# Machine-learning estimates for materials that may not exist (not simulated directly)

* FrGdS2 in R-3m: ML-r²SCAN+rVV10 bulk modulus 47 GPa
* MgTa4Ge2Bi2Ir3 in P4/nmm: ML-r²SCAN+rVV10 bulk modulus 90 GPa
* Pd3Al7 in Im-3m: ML-r2SCAN bulk modulus 118 GPa
* Cs2Al2O(OH)6 in Aea2: ML-r2SCAN bulk modulus 27 GPa
* Y2Pt9Sn in P4/mmm: ML-r2SCAN bulk modulus 197 GPa
* NbV2Sb in Ama2: ML-r²SCAN+rVV10 bulk modulus 186 GPa
* Sr2Ta4In3Ga3Ni12 in P-6m2: ML-r2SCAN bulk modulus 109 GPa
* YZn2 in Cmcm: ML-LDA bulk modulus 81 GPa